- LuCuAuZnTe4 (space group R3m, rhombohedral): ML-r²SCAN+rVV10 bulk modulus 57 GPa
- Ni host with Cd solute at T = 900 K: ML-r2SCAN meta-GGA free energy of segregation to grain boundaries -0.72 eV
- V2AlC/ZnO (10-10): ML-r2SCAN meta-GGA interface energy -0.90 J/m²
- ScCoGa5 (space group F-43m, cubic): ML-r2SCAN meta-GGA formation energy -0.34 eV/atom